Estimated by a model fitted to DFT

According to estimated HSE06, the N_O-Sn_Y pair in cubic Y2O3 has a complex binding energy for total charge +4 of 0.13 eV.

At the ML-HSE06 level, an extra Cu atom between lattice sites directly beside one Be atom in an interstitial position in alpha-Al2O3 (R-3c) shows a binding energy of the +1 complex of 0.97 eV.

At the estimated HSE06 level, the nearest-neighbour configuration of a single N atom replacing B and one Co atom in an interstitial position in h-BN (remark: shallow levels aren't counted) shows a (-1/-2) level measured from the valence band maximum of 5.53 eV.

At the surrogate HSE06 level, one Se atom in place of a host O atom adjacent to one Sr atom in place of a host Hf atom in polar orthorhombic HfO2 (remark: shallow levels aren't counted) shows a charge transition level (-3/-4) below the conduction band minimum of 0.08 eV.

At the ML-DFT-HSE06 level, an interstitial C atom adjacent to an interstitial vanadium atom in elemental silicon shows a binding energy (positive if they attract) (C_i(0) + vanadium_i(+1) → C_i–vanadium_i(+1)) of 2.08 eV.

At the ML-predicted HSE06 level, a vanadium interstitial defect next to a selenium dopant on a sulfur site in tungstenite (WS₂) (P6₃/mmc, No. 194) shows a binding energy of the complex (Se_{S}× + vanadiumᵢ× → (Se_{S}–vanadiumᵢ)×, isolated defects minus complex) of 0.03 eV.

At the ML-HSE06 level, Br on O's site next to Nb on In's site in bixbyite In2O3 shows a binding energy of the complex formed via Br_O(+3) + Nb_In(+2) → Br_O–Nb_In(+5) of -1.45 eV.

At the ML-HSE06 level, a Ca_B substitution next to antimony on the boron site in zinc-blende BAs shows a binding energy associated with Ca_B(0) + Sb_B(+2) → Ca_B–Sb_B(+2) of 0.36 eV.

At the ML-HSE06 level, the first-neighbour pair formed by a vacant Si site and a single W atom replacing Si in 4H-SiC (P63mc) (remark: shallow levels aren't counted) shows a transition level above valence band (0/-1) of 2.01 eV.

At the ML-estimated r2SCAN level, S_i with charge +2 in Si3N4 (P63/m) (β-phase) shows an energy barrier for diffusion (excluding formation) of 0.66 eV.

At the surrogate HSE06 level, carbon on the oxygen site beside bromine substituting for oxygen in quartz-type GeO2 shows a charge-conserving binding energy for Br_O(+1) + C_O(+2) → Br_O–C_O(+3) of -0.5 eV.

According to estimated HSE06, Ga on Al's site next to interstitial Al in wurtzite AlN (remark: shallow levels aren't counted) has a ε(+1/-1) referenced to the valence band edge of 5.02 eV.

At the ML-predicted HSE06 level, a complex of C replacing an O atom and In replacing a Zr atom in monoclinic ZrO2 (P21/c) shows a defect-pair binding energy for C_O(+6) + In_Zr(-1) → C_O–In_Zr(+5) of 1.72 eV.

According to estimated HSE06, substitutional C on the O site next to the B_Zr substitutional defect in Hf0.5Zr0.5O2 in hafnia's polar orthorhombic form, with Hf and Zr in alternate (001) planes has a binding energy (positive if they attract) (between neutral defects) of 4.35 eV.

According to ML-estimated HSE06, a N atom at an interstitial site beside Ge replacing a Sn atom in alpha-SnO (remark: shallow levels aren't counted) has a position of the +1/-1 level above the VBM of 0.42 eV.

According to surrogate r2SCAN, Sr_Nb + V_Nb complex in Nb (bcc) has a hopping barrier for long-range diffusion of 1.33 eV.